Output of a DFT surrogate for materials that may not exist (not calculations)

1. W₃Ir₆Ni₂Fe₃Mg₃ [Amm2]: ML-r2SCAN Drude plasma frequency 2.24 eV
2. ZnSiAsP [I212121], neutral Zn vacancy, Zn-rich: ML-r2SCAN formation energy E_f 2.99 eV